At the ML-r2SCAN level, a (100)-oriented surface of divanadium pentoxide (space group Fm-3m, cubic) shows an ionization potential (IP) of 8.3 eV.

According to ML-r2SCAN+rVV10, a cubic La(111)/tetragonal CuGaS2(101) stack (remark: this method failed a lab check) has an interface separation energy of 2.4 J m-2.

At the ML-r2SCAN level, ZnAg14Si (space group Amm2, orthorhombic) shows an estimated bandgap of 0.0 eV.

At the ML-r2SCAN+rVV10 with HSE06 band edges level, C on As's site in Ba3As14 (space group P21/c) (in the growth that favours it most) (remark: further charges may be stable) shows a midgap formation energy of 2.6 eV.

At the ML-r2SCAN level, a (001)-oriented surface of LaSi5 (space group C2/m, monoclinic) shows a surface energy σ of 0.8 J m-2.

At the ML-r2SCAN+rVV10 level, PtSrO3 (space group P21/c, monoclinic) shows an estimated bandgap of 1.7 eV.

At the ML-r2SCAN+rVV10 level, Hf2H29C30N3O7 (space group I41md, tetragonal) shows an effective mass of a hole (m*h) of 6 m_0.

At the ML-r2SCAN level, AlZnMgLa (space group F-43m, cubic) shows an estimated bandgap of 0.0 eV.

According to ML-r2SCAN+rVV10, ordered PbBr0.5Cl1.5 (space group C2/m, monoclinic) has a me* of 0.6 m_0.

According to ML-r2SCAN, amorphous SiO2/HfO2 with an oxide layer of 75% Eu and 25% U (remark: a learned potential made the glass; this method failed a lab check; the HfO2 is largely crystalline) has a threshold voltage shift of -0.30 V.

At the ML-r2SCAN+rVV10 with HSE06 band edges level, a sulfur-on-gallium antisite in Al4GaAgS8 (space group F-43m, cubic) (in the growth environment that most promotes this defect) (remark: further charges may be stable) shows a midgap formation energy of 2.0 eV.

At the ML-PBE0 level, ScRa2SbO6 (space group R-3m, rhombohedral) shows a static dielectric constant of 20.

At the ML-r2SCAN on a learned potential's paths level, Zn migration by the interstitial mechanism in Zn (space group P63/mmc) (path: the easiest) shows a migration energy barrier of 0.0 eV.

At the ML-HSE06 level, a (211)-oriented surface of TlRbSe2 (space group I4/mcm, tetragonal) (from the bulk band edges) shows an ionization potential (IP) of 5.4 eV.

At the ML-HSE06 level, K2SiTeSe6 (space group C2/c, monoclinic) shows an estimated bandgap of 1.9 eV.

At the ML-r2SCAN+rVV10 level, a-Ti0.52Te0.48O2 (remark: a learned potential made the glass) shows a formation energy per atom (E_form) of -2.2 eV/atom.